ML estimates (not first-principles results)

According to ML-r²SCAN, from the Fermi surface, MnFeB$_{6}$ (manganese iron boride) [No. 221] has a directionally averaged Drude plasma energy of 3.14 eV.
At the ML-r²SCAN+rVV10 level, HgO$_{15}$PdScSeV$_{3}$ [No. 163] shows a ΔH$_{f}$ of -1.84 eV atom⁻¹.
According to ML-r²SCAN with hybrid band edges, amorphous indium disilicate/single-layer molybdenum disulfide (remark: a learned potential made the glass; this method failed a lab check) has an electron barrier height of 0.30 eV.
At the ML-r2SCAN level, BeNiCr2O5 [Pbam] (at 300 K) shows a κ$_{L}$ (isotopically pure) of 29.7 W m-1 K-1.
According to ML-r2SCAN, the (310) facet of Ca$_{2}$ZnSnO$_{5}$ (calcium zinc tin oxide) [No. 36] has a surface energy γ of 1.17 J m⁻².
According to ML-r2SCAN, amorphous Ti48Al27La25 oxide (remark: a learned potential made the glass) has an ε$_{s}$ of 21.0.
At the ML-r2SCAN level, melt-quenched amorphous 72GeO$_{2}$·28WO$_{3}$ (remark: a learned potential made the glass) shows an ε$_{s}$ of 6.74.
According to ML-r²SCAN+rVV10, amorphous Al65Ti35 oxide (remark: a learned potential made the glass) has a density ρ of 3.49 g/cc.
At the ML-r2SCAN level, GeHg$_{2}$P$_{2}$Se$_{4}$Zn$_{3}$ [No. 115] shows a predicted band-gap energy of 0.48 eV.
At the ML-r2SCAN level, La3Sc3MoO12 [R3] (at 300 K) shows a κ$_{L}$ (isotopically pure) of 2.12 W m-1 K-1.
At the ML-r2SCAN level, Y and Mn on each other's sites in Y4MnOSe6 [P63mc] (charge: 0) shows an antisite pair formation energy (nearby sites) of 1.35 eV.
At the ML-r2SCAN level, F$_{6}$GaKNaRb [No. 225] shows a ΔH$_{f}$ of -3.09 eV atom⁻¹.
According to an ML model of the study of a defect (r²SCAN+rVV10, against HSE06's band edges), interstitial Ni in GaSbSe$_{3}$ [No. 36] (remark: further charges may be stable) has a defect formation enthalpy at mid-gap E$_{F}$ under the growth conditions most favourable to the defect of 1.12 eV.
At the ML-r2SCAN level, SrLa$_{2}$O$_{4}$ (strontium lanthanum oxide) [No. 63] shows a predicted band-gap energy of 3.21 eV.
At the ML-r2SCAN level, Ti$_{4}$SnP (titanium tin phosphide) [No. 187] shows a predicted band-gap energy of 0.00 eV.
According to ML-r2SCAN, the BIn$_{6}$O$_{13}$Y(311) surface [No. 64] has an ionization potential (IP) of 6.21 eV.
At the ML-HSE06 level, amorphous Sb49Ta26Ti13Al12 oxide (remark: a learned potential made the glass) shows a predicted band gap (tail states included) of 4.08 eV.
According to ML-r²SCAN with hybrid band edges, amorphous Si0.7B0.3O1.85 on monolayer MoSe2 (remark: a learned potential made the glass; this method failed a lab check) has an electron barrier height of 2.94 eV.
At the ML-HSE06 with spin–orbit coupling level, the interface of Zn$_{0.5}$Cd$_{0.5}$Se with In$_{0.5}$Ga$_{0.5}$As$_{0.8125}$P$_{0.1875}$, pseudomorphic on InP(001) (remark: this method failed a lab check) shows a CBO (second layer − the first layer) of -0.15 eV.
According to an ML model of a dielectric-dependent hybrid with spin–orbit coupling, BaZrO3/Sr0.5Ca0.5Hf0.75Sn0.25O3 on BaZr0.75Sn0.25O3(001) (remark: this method failed a lab check) has a VBO (first layer − the second layer) of 0.22 eV.
At the ML-r²SCAN+rVV10 level, amorphous Sn19Ta15Pb66 (remark: a learned potential made the glass) shows a Young's modulus of elasticity of 36.7 GPa.
According to ML-r²SCAN+rVV10, La$_{2}$LiS$_{2}$Te [No. 12] has a B$_{0}$ of 56 GPa.
According to an ML model of the study of a defect (r²SCAN+rVV10, against HSE06's band edges), interstitial H in Rb2PtI4 [P4/mmm] (remark: further charges may be stable) has a defect formation enthalpy at mid-gap E$_{F}$ under the growth conditions most favourable to the defect of 1.80 eV.
According to ML-r2SCAN, Rh with Mn in solid solution (900 K) has a ΔG$_{seg}$ (bulk → GB) of -0.12 eV.
At the ML-r2SCAN level, Ge$_{4}$Mn$_{6}$N$_{11}$Zn$_{3}$ [No. 212] shows a ΔH$_{f}$ of -0.33 eV atom⁻¹.
At the ML-r²SCAN+rVV10 with HSE06 band edges level, copper indium diselenide (101) [I$\bar{4}$2d] covered by bismuth niobate (110) [Pnna], fit 2 shows a VBO (film − the substrate) of -2.65 eV.
According to ML-r²SCAN with HSE06 band edges, La replacing As in ordered In$_{0.875}$Al$_{0.125}$As [No. 216] (at the defect's most favorable μ limit) (remark: further charges may be stable) has an energy of defect formation with the Fermi level at the gap centre of 2.87 eV.
At the ML-r²SCAN+rVV10 level, K3TlTh2Se6 [C2/m] shows a m$_{h}$ of 1.02 mₑ.
According to ML-r2SCAN, Co$_{2}$Ga$_{2}$HfNi$_{2}$V [No. 115] has a predicted band-gap energy of 0.00 eV.
According to ML-r²SCAN with HSE06 band edges, Br replacing S in argyrodite Ag$_{7}$PS$_{6}$ (at the defect's most favorable μ limit) (remark: further charges may be stable) has an energy of defect formation with the Fermi level at the gap centre of 0.55 eV.
At the ML-r²SCANh level, GeO$_{4}$Zn$_{2}$ [No. 121] shows an ε$_{∞}$ of 3.20.
At the ML-r²SCAN+rVV10 with HSE06 band edges level, an iridium oxide (100) [P4$_{2}$/mnm] contact on indium phosphide (110) [F$\bar{4}$3m] (remark: this method failed a lab check) shows an electron barrier height of 0.60 eV.